Estimated by a model fitted to DFT

Compound	Method	Remark	Ideal work of separation [J/m^2]
Cu₂ZnGeSe₄(001) covered by Au(100)	ML-estimated r2SCAN+rVV10	this method failed a lab check: work of separation	1.1